Properties predicted by machine learning for real and hypothetical materials (not simulated directly):

* Ni3SbAsSe2(110) surface (C222, no. 21): ML-DFT-r2SCAN surface energy σ 0.52 J/m^2
* Mg2Cd2Ir12Rh15(001) surface (Cmmm, no. 65): ML-DFT-r2SCAN surface energy σ 1.48 J/m^2
* Mg6CdHgTe8(010) surface (Imm2, no. 44): ML-DFT-r2SCAN surface energy σ 0.31 J/m^2
* LaYPd2(100) surface (P2_1/m, no. 11): ML-DFT-r2SCAN surface energy σ 1.01 J/m^2
* La2Ni8Sb(010) surface (Amm2, no. 38): ML-DFT-r2SCAN surface energy σ 1.45 J/m^2
* Au5Co4(211) surface (I4/mmm, no. 139): ML-DFT-r2SCAN surface energy σ 1.20 J/m^2
* GdBiTe(001) surface (P4/nmm, no. 129): ML-DFT-r2SCAN surface energy σ 0.39 J/m^2
* SrPoO3(010) surface (Pna2_1, no. 33): ML-DFT-r2SCAN surface energy σ 0.58 J/m^2
* Co25Ge2B7 (Fm-3m), (100) surface: ML-DFT-r2SCAN surface energy σ 2.48 J/m^2
* Nd2Ge2O7(110) surface (C2/m, no. 12): ML-DFT-r2SCAN surface energy σ 0.93 J/m^2
* La4SnPTe2(001) surface (P2/m, no. 10): ML-r2SCAN+rVV10 surface energy σ 1.07 J/m^2
* SrLa3Y3HfO12(11-1) surface (P1, no. 1): ML-DFT-r2SCAN surface energy σ 1.21 J/m^2